Formula; Symmetry; Case; Functional; Remark; Result
a-(Nb2O5)0.667(B2O3)0.185(GeO2)0.148; -; -; ML-r²SCAN+rVV10; a learned potential made the glass; Young's modulus 60 GPa
Y4Bi2Mo2WO15; #4; -; ML-r2SCAN meta-GGA; -; hole mass 7.6 m_e
CsScCuI2Cl4; #2; -; ML-r²SCAN+rVV10; -; hole mass 2.63 m_e
ZrCu5/Ga2AsSb(001) contact; -; -; ML-r2SCAN meta-GGA; -; interface energy 0.45 J/m²
a-(SiO2)0.579(ZrO2)0.328(B2O3)0.093; -; -; ML-r²SCAN+rVV10; a learned potential made the glass; density 3.07 g/cm³
Mn2CSe2; #164; -; ML-r2SCAN meta-GGA; -; shear modulus 21.5 GPa
Sr3Co(CN)3; #176; -; ML-r2SCAN meta-GGA; -; hole mass 4.1 m_e
Na4Pt5H2; #128; (100) slab; ML-r²SCAN+rVV10; -; work function 3.13 eV